Surrogate-model predictions

crystal & space group & system & method & result \\
\hline
CdTe & F-43m & Bi migration by the interstitial mechanism, zinc-blende, charge +3 & ML-predicted HSE06 & long-range migration barrier 1.17 eV \\
α-Al2O3 & - & Mo interstitial [+6] & ML-HSE06 & rate-limiting migration barrier 4.85 eV \\
ZrO2 & P21/c & Ta migration by the interstitial mechanism, monoclinic, charge +4 & estimated HSE06 & migration energy 2.29 eV \\
MoS2 & P63/mmc & diffusing Re interstitials, q = +1, bulk 2H & ML-estimated r2SCAN & migration barrier 1.42 eV \\
MgO & Fm-3m & Sb on interstitial sites with charge +3, rock-salt & ML-r2SCAN & migration barrier 2.32 eV \\
SiC & P63mc & As migration by the interstitial mechanism, 4H, charge +3 & ML-predicted r2SCAN & migration barrier 2.6 eV \\
SiGe & F-43m & Bi interstitial carrying total charge +1, ordered zinc-blende & estimated HSE06 & migration barrier 1.52 eV \\
ZnTe & - & -2 state of vacancy-mediated Hf_Zn (V_Zn partner), zinc-blende & surrogate HSE06 & kinetic barrier to long-range diffusion 1.58 eV \\
BAs & - & diffusing H interstitials in the +1 charge state, zinc-blende & ML-HSE06 & migration barrier 0.62 eV \\
ZnS & F-43m & N_i(-3), zinc-blende & surrogate HSE06 & long-range migration barrier 1.73 eV \\
CaF2 & Fm-3m & Ge hopping via vacancies, fluorite-type, on Ca's site, paired with a vacancy of Ca, charge 0 & estimated r2SCAN & rate-limiting migration barrier 1.99 eV \\
diamond & - & Pd on interstitial sites in charge state +1 & ML-r2SCAN & migration enthalpy 2.69 eV \\
LaAlO3 & R-3c & bromine migration by the interstitial mechanism, rhombohedral, charge +3 & ML-r2SCAN & hopping barrier for long-range diffusion 1.79 eV \\
hafnon, HfSiO4 & - & I on O moving with a neighbouring V_O with charge +1 & surrogate r2SCAN & migration barrier 4.45 eV \\
germanium & - & +1 state of the interstitial P atom & ML-r2SCAN & migration enthalpy 0.47 eV \\
quartz-type GeO2 & - & Mo_int, q = +1 & estimated r2SCAN & migration barrier 0.92 eV \\